According to ML-r2SCAN, Y4CuS2 (Cmcm) has a longitudinal sound speed of 5.2 km/s.
According to ML-r2SCAN, Ba3Zr3BOs2Pd6 (P3, trigonal) has an interband ε2 (1 eV) of 23.